Calculated results with some random noise added

According to approximate HSE06, a complex of the Ta_Hf substitutional defect and one Y atom in place of a host Hf atom at nearest-neighbour separation in polar orthorhombic HfO2 has a E_B (neutral) of 4.65 eV.

According to approximate HSE06, magnesium in place of one aluminum atom in theta-Al2O3 has a transition level above valence band (0/-1) of 0.53 eV.

According to approximate HSE06, the Ga monovacancy as a nearest neighbour of Fe on the Ga sublattice in wurtzite GaN has an energy released by the reaction Fe_Ga(0) + v_Ga(-2) → Fe_Ga–v_Ga(-2) of 0.39 eV.

At the approximate HSE06 level, a vacant C site beside a vacancy on the C site in 4H-SiC shows a binding energy, neutral complex from neutral partners of 2.13 eV.

At the approximate HSE06 level, the 1NN complex of an interstitial Li atom with C occupying one Si site in diamond cubic Si (space group Fd-3m) shows a reaction energy gain for C_Si(0) + Li_i(+1) → C_Si–Li_i(+1) of -0.09 eV.

At the approximate HSE06 level, the interstitial Ge atom in charge state 0 in ZrO2 (monoclinic) shows a migration energy (within the (1 0 0) plane) of 2.27 eV.